Q: What does ML-r2SCAN give for monoclinic PtTiW (No. 15) (remark: probably metallic, and in good metals electrons carry most of the heat)?
A: The lower limit of lattice thermal conductivity is 0.90 W m-1 K-1.

Task: estimate the ML-r2SCAN result for cubic Ga6GeS8 (No. 225) (remark: probably metallic, and in good metals electrons carry most of the heat).
Answer: lower limit of lattice thermal conductivity 0.86 W m-1 K-1

Task: estimate the ML-r2SCAN+rVV10 result for rhombohedral Al6RhAs2 (No. 160) (remark: probably metallic, and in good metals electrons carry most of the heat).
Answer: lower limit of lattice thermal conductivity 0.95 W m-1 K-1

Task: estimate the ML-r2SCAN result for V3PtN (Pm-3m) (remark: probably metallic, and in good metals electrons carry most of the heat).
Answer: lower limit of lattice thermal conductivity 1.48 W m-1 K-1

Task: estimate the ML-r2SCAN result for rhombohedral Ba6CoLa2Pt (No. 146) (remark: probably metallic, and in good metals electrons carry most of the heat).
Answer: lower limit of lattice thermal conductivity 0.200 W m-1 K-1

Q: What does ML-r2SCAN give for tetragonal Mg4In4CoRu2Rh (No. 123) (remark: probably metallic, and in good metals electrons carry most of the heat)?
A: The lower limit of lattice thermal conductivity is 0.84 W m-1 K-1.

Q: What does ML-r2SCAN give for monoclinic Mg2CdHgS2O2 (No. 4)?
A: The lower limit of lattice thermal conductivity is 0.681 W m-1 K-1.

Task: estimate the ML-r2SCAN result for monoclinic Tl2Cu2HfS4 (No. 12).
Answer: lower limit of lattice thermal conductivity 0.491 W m-1 K-1

Q: What does ML-r2SCAN give for AlCr2Ge3As2Au (P4mm) (remark: probably metallic, and in good metals electrons carry most of the heat)?
A: The lower limit of lattice thermal conductivity is 0.84 W m-1 K-1.

Q: What does ML-r2SCAN give for monoclinic HfCr2Ga4 (No. 12) (remark: probably metallic, and in good metals electrons carry most of the heat)?
A: The lower limit of lattice thermal conductivity is 0.89 W m-1 K-1.

Task: estimate the ML-r2SCAN result for monoclinic Y2Rh3Ga2 (No. 12) (remark: probably metallic, and in good metals electrons carry most of the heat).
Answer: lower limit of lattice thermal conductivity 0.737 W m-1 K-1

Task: estimate the ML-r2SCAN result for rhombohedral LiZn12CuNi3Pt3 (No. 166) (remark: probably metallic, and in good metals electrons carry most of the heat).
Answer: lower limit of lattice thermal conductivity 0.84 W m-1 K-1

Task: estimate the ML-r2SCAN result for hexagonal Sc6CoAl2 (No. 189) (remark: probably metallic, and in good metals electrons carry most of the heat).
Answer: lower limit of lattice thermal conductivity 0.95 W m-1 K-1

Q: What does ML-r2SCAN+rVV10 give for S14H18F2Se6O6 (P-1)?
A: The lower limit of lattice thermal conductivity is 0.569 W m-1 K-1.

Task: estimate the ML-r2SCAN+U result for tetragonal MnAlO4 (No. 109) (remark: probably metallic, and in good metals electrons carry most of the heat).
Answer: lower limit of lattice thermal conductivity 2.43 W m-1 K-1

Task: estimate the ML-r2SCAN+rVV10 result for orthorhombic Sr2BiGeS5 (No. 36) (remark: probably metallic, and in good metals electrons carry most of the heat).
Answer: lower limit of lattice thermal conductivity 0.567 W m-1 K-1

Task: estimate the ML-r2SCAN result for orthorhombic LaMn2GeC (No. 63) (remark: probably metallic, and in good metals electrons carry most of the heat).
Answer: lower limit of lattice thermal conductivity 0.96 W m-1 K-1

Task: estimate the ML-r2SCAN result for Tl4Au3Al (C2/m) (remark: probably metallic, and in good metals electrons carry most of the heat).
Answer: lower limit of lattice thermal conductivity 0.262 W m-1 K-1

Q: What does ML-r2SCAN give for monoclinic Nb5V (No. 12) (remark: probably metallic, and in good metals electrons carry most of the heat)?
A: The lower limit of lattice thermal conductivity is 0.780 W m-1 K-1.

Task: estimate the ML-r2SCAN result for Au2Al2Sn (P63/mmc) (remark: probably metallic, and in good metals electrons carry most of the heat).
Answer: lower limit of lattice thermal conductivity 0.595 W m-1 K-1

Q: What does ML-r2SCAN give for DyTi6Pd3S9 (P-3) (remark: probably metallic, and in good metals electrons carry most of the heat)?
A: The lower limit of lattice thermal conductivity is 1.00 W m-1 K-1.

Q: What does ML-r2SCAN give for rhombohedral La4Ag2ZnAl (No. 166) (remark: probably metallic, and in good metals electrons carry most of the heat)?
A: The lower limit of lattice thermal conductivity is 0.396 W m-1 K-1.

Q: What does ML-r2SCAN give for cubic LiAg2Sn (No. 225) (remark: probably metallic, and in good metals electrons carry most of the heat)?
A: The lower limit of lattice thermal conductivity is 0.541 W m-1 K-1.

Q: What does ML-r2SCAN+rVV10 give for tetragonal Cu2CoGeSe4 (No. 121)?
A: The lower limit of lattice thermal conductivity is 0.658 W m-1 K-1.